ML estimates for materials that may not exist:

crystal, space group, case, method, remark, result
InP/In₀.₀₆₂₅Al₀.₉₃₇₅As₀.₅₆₂₅Sb₀.₄₃₇₅ on a (001) Al₀.₀₆₂₅Ga₀.₉₃₇₅Sb substrate, -, -, ML-HSE06+SOC, this method failed a lab check, valence band lineup (InP measured from In₀.₀₆₂₅Al₀.₉₃₇₅As₀.₅₆₂₅Sb₀.₄₃₇₅) -0.28 eV
P4H12N6O3, P-1, -, ML-r²SCAN+rVV10, -, bulk modulus 16.7 GPa
SiBeO₃/monolayer WSe₂, -, -, ML-r²SCAN with hybrid band edges, a learned potential made the glass; this method failed a lab check, electron injection barrier 2.36 eV
Al₇BN₈, "Cm, no. 8", scandium atom occupying an aluminum lattice site, ML-r²SCAN with HSE06 band edges, further charges may be stable, trap level Et − Ev (+1/0) 0.64 eV